Q: What does ML-r²SCAN+rVV10 give for bismuth oxyiodide monolayer supported on tungsten disilicide (110)?
A: The unrelaxed work of adhesion is 0.60 J/m2.

Task: estimate the ML-r²SCAN+rVV10 result for Br₆CsRbSn₂ [Pmn2₁].
Answer: shear modulus 6.9 GPa

Task: estimate the ML-r²SCAN+rVV10 on a learned potential's paths result for Ba vacancy migration in As₁₂Ba₄Ga₆Te [I4̄3m] (ion charge: 2, path: the easiest).
Answer: diffusion barrier 1.54 eV

Task: estimate the ML-HSE06 hybrid DFT result for the MnAsO₄·H₂O (110) surface [C2/c] (from the bulk band edges).
Answer: ionization energy 9.02 eV

Q: What does ML-r2SCAN meta-GGA give for Ba3Zn2O5 [C2/m]?
A: The static dielectric constant is 19.1.

Task: estimate the ML-r2SCAN meta-GGA result for Ba₂La₄NiO₁₀Pt [Cmmm] (at 300 K).
Answer: isotopically pure lattice thermal conductivity 2.11 W m⁻¹ K⁻¹

Task: estimate the ML-r2SCAN meta-GGA result for the HgNi₃ (114) surface [I4/mmm].
Answer: ΔE_H* (r2SCAN) -0.61 eV

Q: What does ML-r2SCAN meta-GGA give for In2HfPd8 [C2/m]?
A: The Drude plasma energy ħΩ_p is 3.81 eV.

Task: estimate the ML-r²SCAN+rVV10 with HSE06 band edges result for the calcium tungstate (001)–ruthenium aluminide (110) interface.
Answer: Schottky barrier height for electrons 1.35 eV

Task: estimate the ML-DFT (PBEsol) result for the (001) surface of Ir3Si [I4/mcm].
Answer: γ_surf 3.00 J/m2

Task: estimate the ML-r2SCAN meta-GGA result for the AgF₄Li (120) surface [Pbcm] (from the bulk band edges).
Answer: ionization energy 9.49 eV

Q: What does ML-r²SCAN+rVV10 give for orthorhombic tungsten ditelluride (001)/rhombohedral bismuth selenide (0001), lattice match 2 (remark: this method failed a lab check)?
A: The interfacial work of separation is 0.27 J/m2.

Task: estimate the ML-r²SCAN+U result for Fe₂IrMnO₆ [C2/m].
Answer: estimated VBM–CBM gap 0.10 eV

Task: estimate the ML-r2SCAN meta-GGA result for non-crystalline SiZrOxNy (Si:Zr = 91:9, O:N = 25:75) (remark: a learned potential made the glass).
Answer: total dielectric constant (electronic + ionic) 8.8

Q: What does ML-r²SCAN+rVV10 give for MgTe₅Zn₄ [R3m] (at 300 K)?
A: The isotopically pure lattice thermal conductivity is 12.8 W m⁻¹ K⁻¹.

Task: estimate the ML-r²SCAN+rVV10 result for Sn2GeBr6 [P-3m1].
Answer: compression modulus 17.6 GPa